Machine-learning estimates, not calculations

At the surrogate r2SCAN+rVV10 level, cuprite Cu2O(110) on a cubic GaSb(110) substrate shows a work of separation W_sep of 1 J/m2.
According to surrogate r2SCAN+rVV10, cubic Ir3Ge7(110) on a rhombohedral KTbS2(10-14) substrate (remark: this method failed a lab check: work of separation) has a work of separation W_sep of 0.9 J/m2.
At the surrogate r2SCAN+rVV10 level, hexagonal AlN(10-10) on a rhombohedral BaSiF6(10-10) substrate shows a work of separation W_sep of 0.9 J/m2.
According to surrogate r2SCAN+rVV10, cubic TaN(100) on a tetragonal ZnP2(001) substrate (remark: this method failed a lab check: work of separation) has a work of separation W_sep of 1.2 J/m2.
According to surrogate r2SCAN+rVV10, fcc Pt(110) on a marcasite-type NiSb2(110) substrate has a work of separation W_sep of 3.9 J/m2.
According to surrogate r2SCAN+rVV10, cubic GaAs(111)B on a rhombohedral NaTmS2(0001) substrate has a work of separation W_sep of 0.9 J/m2.
According to surrogate r2SCAN+rVV10, the Pd(111)/Al-terminated Nb2AlC(0001) (211 MAX structure) interface (remark: this method has passed no lab check, and failed one on pairs that react) has a work of separation W_sep of 4.9 J/m2.
At the surrogate r2SCAN+rVV10 level, P42/mnm RuO2(101) on Fm-3m TbTe(100) shows a work of separation W_sep of 2.4 J/m2.
At the surrogate r2SCAN+rVV10 level, B2 HoRh(100) on a rock-salt NaH(100) substrate (remark: this method failed a lab check: work of separation) shows a work of separation W_sep of 1.9 J/m2.
At the surrogate r2SCAN+rVV10 level, pyrite-type PdSb2(110) on a bcc W(100) substrate shows a work of separation W_sep of 3.9 J/m2.
At the surrogate r2SCAN+rVV10 level, β′-NbRu(101) on a B27-TiB(001) substrate shows a work of separation W_sep of 4.7 J/m2.
According to surrogate r2SCAN+rVV10, Fm-3m CoSi2(110) on P63/mmc Sr(0001) has a work of separation W_sep of 2.4 J/m2.
At the surrogate r2SCAN+rVV10 level, Fddd TiSi2(111) on R-3m RbSmS2(11-20) (remark: this method failed a lab check: work of separation) shows a work of separation W_sep of 0.8 J/m2.
At the surrogate r2SCAN+rVV10 level, C49 ZrSi2(010) on an orthorhombic TlF(100) substrate (remark: this method failed a lab check: work of separation) shows a work of separation W_sep of 1.4 J/m2.
At the surrogate r2SCAN+rVV10 level, rhombohedral PdCoO2(0001) on a rhombohedral Ca2PI(0001) substrate (remark: this method failed a lab check: work of separation) shows a work of separation W_sep of 0.9 J/m2.
At the surrogate r2SCAN+rVV10 level, Fd-3m LaRh2(111) on Pm-3m TbMg(110) shows a work of separation W_sep of 2.1 J/m2.